Estimated by a model fitted to DFT

ML-estimated HSE06 gives C at a N site paired with Ta substituting for Si in beta-Si3N4 (remark: shallow levels aren't counted) a ε(+1/0) above the valence band maximum of 0.81 eV.
ML-predicted HSE06 gives Ga at an interstitial site with the Hf_Ga substitutional defect as its nearest neighbour in alpha-GaN a binding energy (positive if they attract) (Hf_Ga(+1) + Ga_i(+1) + 2 e⁻ → Hf_Ga–Ga_i(0)) of 0.65 eV.